Formula	Symmetry	Case	Method	Ionization potential [eV]
tetragonal SrMg6Bi2P6O25	P4_2/ncm	(100)-oriented surface, from the bulk band edges	ML-r2SCAN meta-GGA	7.61
MgV2O6	C2/m	(20-1) surface, from the bulk band edges	ML-r2SCAN meta-GGA	9.57